Machine-learning estimates, not calculations

ML-predicted r2SCAN predicts that V_Rh-mediated As_Rh diffusion in rhodium (Fm-3m) (fcc) has a migration barrier of 1.43 eV.
surrogate r2SCAN gives Cr_i diffusion in zinc selenide (F-43m) (zinc-blende, q=+1) a migration barrier of 0.45 eV.
estimated r2SCAN predicts that Ge migration by the vacancy mechanism in NiSi2 (Fm-3m) (fluorite-type, on Si's site, paired with a vacancy of Si) has a migration barrier of 1.6 eV.
estimated r2SCAN gives Ag_i diffusion in indium oxide (Ia-3) (bixbyite, q=+2) a migration barrier of 0.85 eV.
ML-predicted r2SCAN gives Cr_i diffusion in alumina (C2/m) (θ-phase, q=+2) a migration barrier of 0.72 eV.
estimated r2SCAN gives V_Al-mediated Ti_Al diffusion in aluminum (Fm-3m) (fcc) a migration barrier of 1.38 eV.
surrogate r2SCAN gives Sb_i diffusion in magnesium oxide (Fm-3m) (rock-salt, q=+3) a migration barrier of 2.16 eV.
ML-estimated r2SCAN gives Zr_i diffusion in gallium antimonide (F-43m) (zinc-blende, q=+1) a migration barrier of 1.66 eV.
surrogate r2SCAN predicts that Mo migration by the interstitial mechanism in BeO (P63mc) (wurtzite, charge +2) has a migration barrier of 2.09 eV.
ML-r2SCAN gives Na migration by the vacancy mechanism in SiC (F-43m) (3C, on C's site, paired with a vacancy of C, charge +1) a migration barrier of 4.47 eV.
ML-predicted r2SCAN predicts that Sb migration by the interstitial mechanism in Y3Al5O12 (Ia-3d) (garnet, charge +5) has a migration barrier of 1.9 eV.
ML-r2SCAN gives Ga migration by the interstitial mechanism in Si (Fd-3m) (diamond-cubic, charge 0) a migration barrier of 1.12 eV.
surrogate r2SCAN gives Ga_i diffusion in lithium tantalate (R3c) (rhombohedral, q=+1) a migration barrier of 1.07 eV.
ML-r2SCAN predicts that W_i diffusion in gallium oxide (C2/m) (β-phase, q=+4) has a migration barrier of 1.5 eV.
surrogate r2SCAN predicts that Si migration by the interstitial mechanism in LaAlO3 (R-3c) (rhombohedral, charge +4) has a migration barrier of 2.24 eV.
ML-predicted HSE06 predicts that Bi migration by the interstitial mechanism in ZrO2 (P21/c) (monoclinic, charge +3) has a migration barrier of 2.17 eV.
ML-r2SCAN predicts that B_i diffusion in carbon (Fd-3m) (diamond-cubic, q=+3) has a migration barrier of 1.43 eV.
estimated r2SCAN predicts that V_B-mediated Be_B diffusion in boron arsenide (F-43m) (zinc-blende, q=-2) has a migration barrier of 3.36 eV.
ML-estimated r2SCAN gives Sr_i diffusion in zinc sulfide (F-43m) (zinc-blende, q=+2) a migration barrier of 1.14 eV.
ML-estimated r2SCAN predicts that W_i diffusion in yttrium oxide (Ia-3) (bixbyite, q=0) has a migration barrier of 1.7 eV.
ML-r2SCAN predicts that vanadium migration by the interstitial mechanism in HfO2 (P21/c) (monoclinic, charge +2) has a migration barrier of 2.89 eV.
surrogate r2SCAN gives Pt_i diffusion in yttrium fluoride (Pnma) (orthorhombic, q=+2) a migration barrier of 1.98 eV.
estimated r2SCAN gives Ta migration by the interstitial mechanism in Ge (Fd-3m) (diamond-cubic, charge +2) a migration barrier of 1.64 eV.
surrogate r2SCAN predicts that Co_i diffusion in titanium dioxide (I4_1/amd) (anatase, q=+2) has a migration barrier of 0.82 eV.
surrogate r2SCAN gives V_Y-mediated Re_Y diffusion in yttrium oxyfluoride (R-3m) (rhombohedral, q=+1) a migration barrier of 3.64 eV.
ML-estimated r2SCAN predicts that C_i diffusion in germanium dioxide (P4_2/mnm) (rutile, q=0) has a migration barrier of 1.7 eV.
ML-estimated r2SCAN predicts that V_Cu-mediated F_Cu diffusion in copper (Fm-3m) (fcc) has a migration barrier of 0.8 eV.
ML-predicted r2SCAN gives V_N-mediated Mo_N diffusion in titanium nitride (Fm-3m) (rock-salt) a migration barrier of 3.92 eV.
ML-predicted r2SCAN gives Cd migration by the vacancy mechanism in CoSi2 (Fm-3m) (fluorite-type, on Si's site, paired with a vacancy of Si) a migration barrier of 1.99 eV.
ML-r2SCAN predicts that V_O-mediated Cl_O diffusion in lanthanum oxide (P-3m1) (hexagonal, q=+3) has a migration barrier of 1.43 eV.
ML-r2SCAN gives V_N-mediated Sr_N diffusion in tantalum nitride (P-6m2) (WC-type) a migration barrier of 4.43 eV.
ML-r2SCAN gives vanadium migration by the vacancy mechanism in Nb (Im-3m) (bcc, on Nb's site, paired with a vacancy of Nb) a migration barrier of 1 eV.